Surrogate-model predictions

SmRh(110)/LaS(100)
functional: ML-estimated r2SCAN+rVV10
work of separation: 1.5 J/m2

Fd-3m Ge(111) on I4/mmm SrO2(001)
functional: ML-estimated r2SCAN+rVV10
work of separation: 1.5 J/m2

Fm-3m NaI(110) on Fm-3m BaSe(100)
functional: ML-estimated r2SCAN+rVV10
work of separation: 0.3 J/m2

CoB(210)/Bi2In4S9(100)
functional: ML-estimated r2SCAN+rVV10
remark: this method failed a lab check: work of separation
work of separation: 1 J/m2

ErMg(100)/FeAs2(101)
functional: ML-estimated r2SCAN+rVV10
remark: this method failed a lab check: work of separation
work of separation: 3.2 J/m2

Pnnm CrB4(001) on I41/amd TiO2(101)
functional: ML-estimated r2SCAN+rVV10
remark: this method failed a lab check: work of separation
work of separation: 1.5 J/m2

Pd3Sn(100)/KH(100)
functional: ML-estimated r2SCAN+rVV10
remark: this method failed a lab check: work of separation
work of separation: 1.4 J/m2

TaAs2(10-1)/CuInSe2(101)
functional: ML-estimated r2SCAN+rVV10
remark: this method failed a lab check: work of separation
work of separation: 0.5 J/m2

Nb4N5(100)/Cu3Al(001)
functional: ML-estimated r2SCAN+rVV10
work of separation: 2.1 J/m2

Fm-3m LaSb(100) on I41/amd Mo2N(001)
functional: ML-estimated r2SCAN+rVV10
work of separation: 1.7 J/m2

P4/mmm SrNb4O6(001) on I41/amd ZrSiO4(110)
functional: ML-estimated r2SCAN+rVV10
remark: this method failed a lab check: work of separation
work of separation: 1.2 J/m2

hexagonal C(0001)/ScNi2(100)
functional: ML-estimated r2SCAN+rVV10
work of separation: 1.1 J/m2